Estimates from a network trained on simulations for possibly hypothetical materials (not simulated directly)

Calculations on BiPdY (F-43m) (T/K = 300) with ML-r2SCAN+rVV10 yield a lattice thermal conductivity κ_pure of isotopically pure material of 7.0 W m-1 K-1.

Calculations on Ag3Cd9Al3CaS16 (Cc) with ML-r2SCAN meta-GGA yield an εs of 9.0.

With ML-r2SCAN with HSE06 band edges, we obtain for N on O's site in AuScW2O8 (P2/c) (remark: further charges may be stable) a trap level Et − Ev (0/1-) of 0.50 eV.

With ML-DFT-LDA, we obtain for AlAuBaLi2O2N2 (P2/m) an elastic shear modulus of 47.6 GPa.

Calculations on a neutral O vacancy (V(O)) in Bi2GaSc3O10 (R-3) (O-rich limit) with ML-r2SCAN meta-GGA yield an E_f of 1.26 eV.

With ML-r2SCAN+rVV10, we obtain for amorphous Al82Au18 oxide (remark: a learned potential made the glass) an energy of formation from the elements of -2.87 eV/atom.

Calculations on Co2ZrSi2 (I4/mmm) with ML-r2SCAN meta-GGA yield an electrical resistivity at 300 K of 11.7 uOhm cm.

Calculations on CaSe2O5 (Pbca) with ML-TASK yield a predicted Eg of 4.69 eV.